Estimated by a model fitted to DFT

Calculations on dimolybdenum boride (101) with a silver(001) overlayer with ML-predicted r2SCAN+rVV10 (remark: this method has passed no lab check, and failed one on pairs that react) yield a reversible work per unit area to separate the interface into two free surfaces of 2.81 J/m². With ML-predicted r2SCAN+rVV10, we obtain for a calcium(111) (Fm-3m)/zirconium dodecaboride (111) (Fm-3m) junction a work per unit area to separate the interface into two free surfaces of 3.39 J/m². Calculations on a Ti<sub>2</sub>Se(010) (Pnnm)/PtSn(10-11) (P6<sub>3</sub>/mmc) junction with ML-predicted r2SCAN+rVV10 yield a work per unit area to separate the interface into two free surfaces of 2.94 J/m². With ML-predicted r2SCAN+rVV10, we obtain for F-43m SiGe(110) on Pm-3m SrTiO3(110) a work per unit area to separate the interface into two free surfaces of 1.79 J/m². Calculations on a LaCd(100) (Pm-3m)/yttrium dodecaboride (100) (Fm-3m) junction with ML-predicted r2SCAN+rVV10 yield a work per unit area to separate the interface into two free surfaces of 3.41 J/m². With ML-predicted r2SCAN+rVV10, we obtain for a PtCoO<sub>2</sub>(0001) (R-3m)/tin dioxide (101) (P4<sub>2</sub>/mnm) junction (remark: this method failed a lab check: work of separation) a work per unit area to separate the interface into two free surfaces of 3.96 J/m². Calculations on a nickel arsenide (10-10) (P6<sub>3</sub>/mmc)/trivanadium silicide (100) (Pm-3n) junction with ML-predicted r2SCAN+rVV10 yield a work per unit area to separate the interface into two free surfaces of 3.3 J/m². With ML-predicted r2SCAN+rVV10, we obtain for a tantalum dioxide (110) (P4<sub>2</sub>/mnm)/HfSiS(001) (P4/nmm) junction a work per unit area to separate the interface into two free surfaces of 0.7 J/m². With ML-predicted r2SCAN+rVV10, we obtain for a Nb<sub>3</sub>Pt(100) (Pm-3n)/strontium molybdate (001) (I4<sub>1</sub>/a) junction (remark: this method failed a lab check: work of separation) a work per unit area to separate the interface into two free surfaces of 2.22 J/m². Calculations on a TiTc(111) (Pm-3m)/niobium monoboride (001) (Cmcm) junction with ML-predicted r2SCAN+rVV10 yield a work per unit area to separate the interface into two free surfaces of 4.8 J/m². Calculations on an yttrium hexaboride (110) (Pm-3m)/titanium(0001) (P6<sub>3</sub>/mmc) junction with ML-predicted r2SCAN+rVV10 yield a work per unit area to separate the interface into two free surfaces of 4.53 J/m². With ML-predicted r2SCAN+rVV10, we obtain for an indium monosulfide (010) (Pnnm)/lanthanum copper oxysulfide (102) (P4/nmm) junction a work per unit area to separate the interface into two free surfaces of 0.73 J/m².